These calculated values have been blurred a little, so none is exact

{"compound": "4H-SiC", "space_group": "P6₃mc, no. 186", "system": "complex of C-site N and H at an interstitial site (N_C–Hᵢ)", "method": "approximate DFT-HSE06", "association energy (neutral defects, energy cost of separating the pair) [eV]": 3.04}
{"compound": "baddeleyite (ZrO₂)", "system": "complex of O-site F and Zr-site La (F_O–La_Zr)", "method": "approximate DFT-HSE06", "association energy (F_O⁺ + La_Zr⁰ -> (F_O-La_Zr)⁺, energy cost of separating the pair) [eV]": -0.08}
{"compound": "diamond-cubic Ge", "space_group": "Fd3̄m, no. 227", "system": "complex of a substitutional Ga impurity and a lattice vacancy (Ga_Ge–V_Ge)", "method": "approximate DFT-HSE06", "association energy (Ga_Ge⁻ + V_Ge⁰ + h⁺ -> (Ga_Ge-V_Ge)⁰, energy cost of separating the pair) [eV]": 1.19}
{"compound": "diamond cubic Si", "space_group": "Fd3̄m, no. 227", "system": "complex of a substitutional Ga impurity and F at an interstitial site (Ga_Si–Fᵢ)", "method": "approximate DFT-HSE06", "association energy (Ga_Si⁻ + Fᵢ⁺ -> (Ga_Si-Fᵢ)⁰, energy cost of separating the pair) [eV]": 1.16}
{"compound": "HfO2", "space_group": "Pca21", "system": "F on O's site next to interstitial H", "method": "approximate DFT-HSE06", "association energy (F_O⁺ + Hᵢ⁺ -> (F_O-Hᵢ)²⁺, energy cost of separating the pair) [eV]": 0.21}
{"compound": "alpha-Al₂O₃", "space_group": "R3̄c, no. 167", "system": "complex of O-site F and H at an interstitial site (F_O–Hᵢ)", "method": "approximate DFT-HSE06", "association energy (F_O⁻ + Hᵢ⁻ -> (F_O-Hᵢ)²⁻, energy cost of separating the pair) [eV]": 0.51}
{"compound": "C", "space_group": "Fd-3m", "system": "B on C's site next to interstitial C", "method": "approximate DFT-HSE06", "association energy (neutral defects, energy cost of separating the pair) [eV]": 2.71}
{"compound": "ordered Hf₀.₅Zr₀.₅O₂", "space_group": "Pc, no. 7", "system": "complex of Zr-site Al and Zr-site Y (Al_Zr–Y_Zr), ordered alloy structure", "method": "approximate DFT-HSE06", "association energy (neutral defects, energy cost of separating the pair) [eV]": 1.38}
{"compound": "β-Ga2O3", "space_group": "C2/m", "system": "Ge on Ga's site next to S on O's site", "method": "approximate DFT-HSE06", "remark": "Ge_Ga–S_O(+5) may not be converged; the host may rearrange around Ge_Ga–S_O(+5); S_O(+4) may not be converged; the host may rearrange around S_O(+4)", "association energy (Ge_Ga⁺ + S_O⁴⁺ -> (Ge_Ga-S_O)⁵⁺, energy cost of separating the pair) [eV]": -2.26}
{"compound": "α-quartz SiO2", "space_group": "P3221", "system": "C on Si's site next to interstitial Na", "method": "approximate DFT-HSE06", "remark": "C_Si–Na_i can rearrange into a lower defect", "association energy (C_Si⁰ + Naᵢ⁺ -> (C_Si-Naᵢ)⁺, energy cost of separating the pair) [eV]": 0.55}
{"compound": "wurtzite GaN", "space_group": "P63mc", "system": "As on N's site next to B on Ga's site", "method": "approximate DFT-HSE06", "association energy (As_N⁺ + B_Ga⁰ -> (As_N-B_Ga)⁺, energy cost of separating the pair) [eV]": 1.41}
{"compound": "bixbyite In₂O₃", "space_group": "Ia3̄, no. 206", "system": "complex of O-site N and In-site Ti (N_O–Ti_In)", "method": "approximate DFT-HSE06", "association energy (neutral defects, energy cost of separating the pair) [eV]": 1.1}